Machine-learning estimates, not calculations

We ran surrogate HSE06 on K in place of one La atom next to Zr substituting for La in hexagonal La2O3 (P-3m1) and found that its equilibrium binding energy at mid-gap is 0.54 eV. We ran ML-predicted HSE06 on Zn on Ga's site next to interstitial C in zinc-blende GaAs and found that its binding energy of the pair in charge state 0 is 0.65 eV. When the first-neighbour pair formed by interstitial Cr and Nb occupying one Al site in theta-Al2O3 is calculated with ML-predicted HSE06, the fixed-charge binding energy (q = +1) is 0.75 eV. When the Ga_Zr-V_Zr pair in monoclinic ZrO2 is calculated with surrogate HSE06, the stabilization energy of the pair in Ga_Zr(-1) + v_Zr(-4) → Ga_Zr–v_Zr(-5) is -0.16 eV. When the Si-on-Ga substitution and interstitial K on neighbouring sites in zinc-blende GaSb is calculated with ML-predicted HSE06, the defect-pair binding energy for Si_Ga(+1) + K_i(+1) → Si_Ga–K_i(+2) is -0.23 eV. When an interstitial Li atom next to the Bi_Ge substitutional defect in germanium is calculated with ML-HSE06, the charge-conserving binding energy for Bi_Ge(+1) + Li_i(+1) → Bi_Ge–Li_i(+2) is -0.28 eV. We ran ML-estimated HSE06 on a complex of Lu at a Be site and a vacancy on the O site in wurtzite BeO (P63mc) and found that its binding energy (positive if they attract) (between neutral defects) is 4.23 eV. We ran estimated HSE06 on the nearest-neighbour configuration of a single Cl atom replacing As and a single Fe atom replacing Ga in In0.5Ga0.5As, with In and Ga in alternate (001) planes (the real alloy is mostly random) and found that its binding energy for all-neutral constituents is 1.3 eV. When a nearest-neighbor pair of an extra, interstitial iron atom and a Mg_In substitution in bixbyite In2O3 is calculated with ML-HSE06, the binding energy with the Fermi level at the host's own trapped hole's level is 1.02 eV. When P substituting for Ga next to Sc on the Ga site in wurtzite GaN is calculated with ML-predicted HSE06, the stabilization energy of the pair in P_Ga(+2) + Sc_Ga(0) → P_Ga–Sc_Ga(+2) is 0.19 eV. We ran ML-HSE06 on the nearest-neighbour pair of Mg at a site normally held by Ca and substitutional Cd on the Ca site in fluorite CaF2 and found that its stabilization energy of the pair in Cd_Ca(+1) + Mg_Ca(0) → Cd_Ca–Mg_Ca(+1) is 0.3 eV. We ran ML-HSE on vanadium at the Si position next to Na at the C position in 4H-CSi and found that its pair binding energy (positive if bound) for neutral pair from neutral constituents is 2.05 eV. When one C atom in an interstitial position with Ga substituting for Sn as its nearest neighbour in cassiterite (SnO2) is calculated with ML-estimated HSE06, the binding energy evaluated at the valence band's top is 1.89 eV. When an interstitial Cu atom immediately neighbouring Ta at a site normally held by Hf in monoclinic HfO2 (P21/c) is calculated with surrogate HSE06, the energy lowering upon pairing, Ta_Hf(0) + Cu_i(+1) → Ta_Hf–Cu_i(+1) is 0.34 eV. We ran ML-estimated HSE06 on the nearest-neighbour pair of the Sc_Mg substitutional defect and substitutional C on the O site in rock-salt MgO and found that its binding energy of the pair in charge state +3 is -0.75 eV. When Fe in place of one Al atom paired with Ti at an Al site in wurtzite AlN is calculated with ML-HSE06, the binding energy evaluated at mid-gap is 0.25 eV. We ran surrogate HSE06 on the nearest-neighbour configuration of a vacant O site and the Ta_Zr substitutional defect in Hf0.5Zr0.5O2 in hafnia's polar orthorhombic form, with Hf and Zr in alternate (001) planes and found that its binding energy, neutral complex from neutral partners is 0.56 eV. When the nearest-neighbour configuration of interstitial Cu and the Mn_Si substitutional defect in silicon is calculated with surrogate HSE06, the stabilization energy of the pair in Mn_Si(0) + Cu_i(0) → Mn_Si–Cu_i(0) is 1.03 eV. When a complex of a single Ga atom replacing Zn and interstitial Cr at nearest-neighbour separation in wurtzite ZnO is calculated with surrogate HSE06, the pair binding energy (Ga_Zn(+1) + Cr_i(+2) → Ga_Zn–Cr_i(+3)) is -1.06 eV. When a complex of the Cu-on-Ce substitution and a single Ca atom replacing Ce at nearest-neighbour separation in ceria (CeO2) (Fm-3m) is calculated with ML-predicted HSE06, the binding energy (positive if they attract) (Ca_Ce(-2) + Cu_Ce(-3) → Ca_Ce–Cu_Ce(-5)) is -0.35 eV. When a single As atom replacing Ge immediately neighbouring a single Na interstitial in argutite (GeO2) is calculated with ML-predicted HSE06, the binding energy (positive if they attract) (between neutral defects) is 1.06 eV. When the Br_C-Na_i pair in C (Fd-3m) is calculated with ML-predicted HSE06, the binding energy (positive if they attract) (Br_C(+1) + Na_i(+1) → Br_C–Na_i(+2)) is -0.34 eV. We ran surrogate HSE06 on a H_i interstitial beside W at a B site in c-BN and found that its binding energy (positive if they attract) (W_B(+3) + H_i(+1) → W_B–H_i(+4)) is -1.45 eV. We ran surrogate HSE06 on hafnium on the indium site beside aluminum on the gallium site in crystalline InGaZnO4, with Ga and Zn ordered in rows and found that its binding energy, neutral complex from neutral partners is 0.06 eV. We ran ML-estimated HSE06 on interstitial Ni next to the Cu interstitial in anatase TiO2 and found that its defect-pair binding energy for Cu_i(+1) + Ni_i(+2) → Cu_i–Ni_i(+3) is -0.01 eV. When a K_i interstitial beside Sn on the Si site in α-quartz SiO2 (P3221) is calculated with ML-predicted HSE06, the binding energy for E_F pinned at the valence band's top is 0.22 eV. When the nearest-neighbour pair of Zn occupying one Mo site and F occupying one S site in 2H-MoS2 (P63/mmc) is calculated with surrogate HSE06, the binding energy of the complex formed via F_S(+1) + Zn_Mo(-1) → F_S–Zn_Mo(0) is 1.47 eV. We ran surrogate HSE06 on interstitial Mn beside an extra, interstitial Li atom in Si2N2O (Cmc21) and found that its neutral complex dissociation energy is 1.97 eV. When Sn at a site normally held by Ga and N occupying one O site on neighbouring sites in β-Ga2O3 is calculated with ML-estimated HSE06, the binding energy of the pair in charge state 0 is 0.77 eV. When Mn on Si's site next to interstitial K in β-Si3N4 is calculated with ML-predicted HSE06, the binding energy evaluated at mid-gap is 1.32 eV. When the F_Se-Ga_Zn pair in zinc-blende ZnSe is calculated with estimated HSE06, the charge-conserving binding energy for F_Se(+1) + Ga_Zn(+1) → F_Se–Ga_Zn(+2) is -0.25 eV. We ran ML-predicted HSE06 on one Fe atom in an interstitial position paired with the F_O substitutional defect at nearest-neighbour distance in ZrSiO4 (I41/amd) and found that its complex binding energy, F_O(-1) + Fe_i(0) → F_O–Fe_i(-1) is 0.81 eV.